1. W3Te2Sr4 [C2/m]: ML-r²SCAN+D4 total magnetic moment per atom 0.00 μB/atom
2. In2Co(SO4)2(TeO3)2 [P-1]: ML-r²SCAN+U average speed of sound 2.7 km/s